Crystal  Functional  Remark  Mass density [g/cc]
amorphous 81.8Ga<sub>2</sub>O<sub>3</sub>-10.9ZnO-7.3SnO<sub>2</sub> (mol%)  ML-r2SCAN+rVV10  a learned potential made the glass  5.3
amorphous Fe<sub>60</sub>P<sub>23</sub>Ta<sub>17</sub>  ML-r2SCAN  a learned potential made the glass  9.3
amorphous Ga68B23Se9 oxide  ML-r2SCAN+rVV10  a learned potential made the glass  4.4
amorphous Zr<sub>0.76</sub>La<sub>0.24</sub>O<sub>0.96</sub>N<sub>0.614</sub>  ML-r2SCAN+rVV10  a learned potential made the glass  5.7